Surrogate-model predictions

Formula; Symmetry; System; Theory; Result
baddeleyite-type hafnium oxide; -; complex of an In-on-Hf substitution and a Be interstitial defect (In_Hf–Be_i); ML-hybrid DFT (HSE06); pair binding energy for In_Hf^{1-} + Be_i^{2-} → (In_Hf–Be_i)^{3-} (> 0 is attractive) 0.07 eV
bixbyite yttrium oxide; -; complex of a P-on-Y substitution and a Zr-on-Y substitution (P_Y–Zr_Y); surrogate hybrid DFT (HSE06); pair binding energy for P_Y^{2-} + Zr_Y^{1-} → (P_Y–Zr_Y)^{3-} (> 0 is attractive) 1.2 eV
4H-silicon carbide; P63mc; complex of C on the Si site and a Zn-on-C substitution (C_Si–Zn_C); ML-hybrid DFT (HSE06); pair binding energy for neutral pair from neutral constituents (> 0 is attractive) 2.11 eV
cubic magnesium oxide; Fm-3m; complex of a Cd-on-Mg substitution and a F interstitial defect (Cd_Mg–F_i); ML-estimated hybrid DFT (HSE06); pair binding energy for Cd_Mg^{1+} + F_i^{1+} → (Cd_Mg–F_i)^{2+} (> 0 is attractive) -0.2 eV
zinc blende ZnS; F-43m; complex of a Ga-on-Zn substitution and a Na-on-Zn substitution (Ga_Zn–Na_Zn); surrogate hybrid DFT (HSE06); pair binding energy for Ga_Zn^{1+} + Na_Zn^{1-} → (Ga_Zn–Na_Zn)^{0} (> 0 is attractive) 0.54 eV
zinc blende indium phosphide; -; complex of a W-on-In substitution and a H interstitial defect (W_In–H_i); surrogate hybrid DFT (HSE06); pair binding energy for Fermi energy at mid-gap (> 0 is attractive) 0.43 eV
α-quartz germanium dioxide; -; complex of a F-on-O substitution and a Ti-on-Ge substitution (F_O–Ti_Ge); ML-predicted hybrid DFT (HSE06); pair binding energy for F_O^{1-} + Ti_Ge^{0} → (F_O–Ti_Ge)^{1-} (> 0 is attractive) 0.33 eV
wurtzite gallium nitride; -; complex of a Mo-on-Ga substitution and a Be interstitial defect (Mo_Ga–Be_i); surrogate hybrid DFT (HSE06); pair binding energy for Mo_Ga^{2+} + Be_i^{2+} → (Mo_Ga–Be_i)^{4+} (> 0 is attractive) -1.61 eV
monoclinic zirconia; -; complex of a N-on-O substitution and a Cr interstitial defect (N_O–Cr_i); ML-predicted hybrid DFT (HSE06); pair binding energy for N_O^{4+} + Cr_i^{3+} → (N_O–Cr_i)^{7+} (> 0 is attractive) -1.51 eV
quartz (silica); P3221; complex of a Be interstitial defect and a N interstitial defect (Be_i–N_i); ML-hybrid DFT (HSE06); pair binding energy for Be_i^{2+} + N_i^{1+} → (Be_i–N_i)^{3+} (> 0 is attractive) -1.75 eV
α-alumina; -; complex of a F-on-O substitution and a Na interstitial defect (F_O–Na_i); estimated hybrid DFT (HSE06); pair binding energy for F_O^{1+} + Na_i^{1+} → (F_O–Na_i)^{2+} (> 0 is attractive) -0.39 eV
2H-tungsten disulfide; P63/mmc; complex of a F-on-S substitution and W on the S site (F_S–W_S); ML-estimated hybrid DFT (HSE06); pair binding energy for Fermi energy at the conduction band edge (> 0 is attractive) 0.34 eV
CuAu-type In0.5Ga0.5As; -; complex of a Ca-on-In substitution and a Mg-on-Ga substitution (Ca_In–Mg_Ga), alloy with ordered site occupancy; ML-hybrid DFT (HSE06); pair binding energy for neutral pair from neutral constituents (> 0 is attractive) -0.07 eV
zinc-blende GaAs; F-43m; B on Ga's site next to C on Ga's site; ML-hybrid DFT (HSE06); pair binding energy for Fermi energy at mid-gap (> 0 is attractive) -0.07 eV
C; Fd-3m; As on C's site next to I on C's site; ML-hybrid DFT (HSE06); pair binding energy for As_C^{0} + I_C^{1-} → (As_C–I_C)^{1-} (> 0 is attractive) 2.58 eV
fluorite calcium fluoride; -; complex of a Hf-on-Ca substitution and a Te-on-F substitution (Hf_Ca–Te_F); ML-hybrid DFT (HSE06); pair binding energy for Hf_Ca^{2+} + Te_F^{3+} → (Hf_Ca–Te_F)^{5+} (> 0 is attractive) -1.09 eV